Estimates, from a fitted model

SrSiF6 (strontium hexafluorosilicate); ML-estimated bulk modulus; 76 GPa
SnIO; ML-estimated bulk modulus; 23.8 GPa
Bi3GaSe6; ML-estimated bulk modulus; 40.4 GPa
Cl6Li4Zn; ML-estimated bulk modulus; 27.6 GPa
Ag2ErGa2; ML-estimated bulk modulus; 91 GPa
Ho2O7Pt2; ML-estimated bulk modulus; 236 GPa
Ga(RuSb3)4; ML-estimated bulk modulus; 100 GPa
Li2Zr0.15C0.85N2; ML-estimated bulk modulus; 79 GPa
FeTaZr (space group P6_3/mmc); ML-estimated bulk modulus; 162 GPa